SrZnNiO3 in No. 47, manganese-for-zinc substitution (Mn_Zn) / ML-r2SCAN with HSE06 band edges (remark: further charges may be stable) / charge-state transition level (0/+) referenced to the VBM 1.54 eV
Sn4Zr3O14 in No. 65, (1 1 0) surface plane / ML-RPBE / energy of adsorption of H2O (GGA-RPBE) -1.10 eV
a-Al2O3/crystalline AlHfN2 interface, interfacial oxygen 2 nm⁻² / ML-r2SCAN meta-GGA (remark: a learned potential made the glass; this method failed a lab check) / eWF 3.15 eV
a-HfSiO4/crystalline CdNb interface / ML-r2SCAN meta-GGA (remark: a learned potential made the glass; this method failed a lab check) / eWF 4.01 eV
I4/mcm CuAl2(211)/P6_3/mmc SrIn2P2(0001) / ML-r2SCAN+rVV10 with HSE06 band edges (remark: this method failed a lab check) / Schottky barrier Φ_n 0.88 eV
Be2Al4SnGeN8 in No. 10 / ML-r2SCAN meta-GGA / formation energy -1.05 eV per atom
film of Er5Si3 on Si(100) / ML-r2SCAN with HSE06 band edges (remark: this method failed a lab check; 4f levels left out) / Schottky barrier Φ_n 0.20 eV
Ga4Sb3 in No. 148 / ML-r2SCAN+rVV10 / estimated electronic band gap 0.00 eV
Rb2ThS3 in No. 12 / ML-r2SCAN+rVV10 / average LTC at 300 K excluding isotope scattering, from r2SCAN Boltzmann transport calculations 1.89 W/mK
LaSeI in No. 147, (0001) surface plane / ML-r2SCAN+rVV10 / ionisation energy 6.67 eV
Mo3Os on Si(110) / ML-r2SCAN with HSE06 band edges (remark: this method failed a lab check) / Schottky barrier Φ_n 0.51 eV
La2Pd4Ge3 in No. 64 / ML-r2SCAN meta-GGA / incompressibility 111 GPa
Re(0001) coating on BaO-terminated BaSnO3(001) / ML-r2SCAN+rVV10 (remark: this method failed a lab check) / work of separation W_sep 0.83 J/m2
MnZn5Co3Ni3Au6 in No. 146, (11-20) surface plane / ML-r2SCAN meta-GGA / WF 4.64 eV
ZnGaAlTeSe3 in No. 1 / ML-r2SCAN+rVV10 / CBM effective mass 0.251 m₀
R3m CsGeI3(11-20) with a P6_3mc BeO(11-20) overlayer / ML-r2SCAN+rVV10 (remark: this method failed a lab check) / work of separation W_sep 0.19 J/m2
BaY2Cu2PbS6 in No. 2 / ML-r2SCAN meta-GGA / estimated electronic band gap 1.76 eV
AlAs/In0.625Al0.375As0.8125Sb0.1875 on GaSb(001) / ML-HSE06+SOC (remark: this method failed a lab check) / valence band lineup (AlAs measured from In0.625Al0.375As0.8125Sb0.1875) -0.24 eV
SnPa2O6 in No. 150 / ML-r2SCAN+U / incompressibility 108 GPa
Sr12Se3N4O3 in P-62c / ML-r2SCAN+rVV10 / CBM effective mass 0.35 m₀
K3W(PO4)6 in No. 146 / ML-HSE06 hybrid DFT / estimated electronic band gap 1.28 eV
a-Zr53K15Si32 (density 2.629 g/cm³) / ML-r2SCAN+rVV10 (remark: a learned potential made the glass) / Young modulus 84 GPa
MgZrNb2O8 in No. 3 / ML-r2SCAN meta-GGA / ε_s 24.7
Sb2TeSe2 in No. 12 / ML-TASK / estimated electronic band gap 1.05 eV